Surrogate-model predictions

| Crystal | Symmetry | Case | Theory | Result |
|---|---|---|---|---|
| polar orthorhombic hafnium oxide | Pca2_1, #29 | complex formed by an interstitial Co atom and Sc at the Hf position | ML-estimated HSE06 | binding energy Eb (positive means attraction) for (Sc_Hf-Co_i)^3- from Sc_Hf^- + Co_i^2- 0.08 eV |
| wurtzite GaN | P63mc | Be on Ga's site next to W on Ga's site | ML-HSE06 | binding energy Eb (positive means attraction) for (Be_Ga-W_Ga)^+ from Be_Ga^- + W_Ga^2+ 1.04 eV |
| corundum (alumina) | - | complex formed by an Al-site vacancy and Sn at the Al position | estimated HSE06 | binding energy Eb (positive means attraction) for neutral pair from neutral constituents 5.61 eV |
| 4H-silicon carbide | P6_3mc, #186 | complex formed by vanadium at the Si position and Ag at the C position | ML-HSE06 | binding energy Eb (positive means attraction) for neutral pair from neutral constituents 1.9 eV |
| w-aluminum nitride | - | complex formed by Sc at the Al position and Ca at the Al position | estimated HSE06 | binding energy Eb (positive means attraction) for (Ca_Al-Sc_Al)^+ from Ca_Al^+ + Sc_Al^0 0.06 eV |
| wurtzite zinc oxide | - | complex formed by Lu at the Zn position and F at the O position | ML-HSE06 | binding energy Eb (positive means attraction) for Fermi energy at the valence band edge -0.59 eV |
| diamond cubic silicon | - | complex formed by an interstitial Na atom and an interstitial Co atom | ML-predicted HSE06 | binding energy Eb (positive means attraction) for (Co_i-Na_i)^0 from Co_i^0 + Na_i^+ + e⁻ 0.23 eV |